Within ML-r²SCAN, K2Co3S4 in Ibam is found to have a formation energy per atom of -0.87 eV per atom.
CrMnIr2 in I4mm was studied in ML-r²SCAN, where its formation energy per atom equals -0.30 eV per atom.
Ba16Ge15WO48 in Fm-3m was studied in ML-r2SCANh, where its formation energy per atom equals -2.38 eV per atom.
Mg2ZnBAsSe7 in Pnma was studied in ML-r2SCAN+rVV10, where its formation energy per atom equals -0.64 eV per atom.
Within ML-r2SCAN+rVV10, Tb2ScNi5P6Ru10 in Fmm2 is found to have a formation energy per atom of -0.73 eV per atom.
Within ML-r²SCAN, LiZrNiAl in F-43m is found to have a formation energy per atom of -0.52 eV per atom.
Ca4Hf2ZrCo2 in I-4m2 was studied in ML-r²SCAN, where its formation energy per atom equals 0.07 eV per atom.
B15AsN16 in C2 was studied in ML-HSE06+D3, where its formation energy per atom equals -1.23 eV per atom.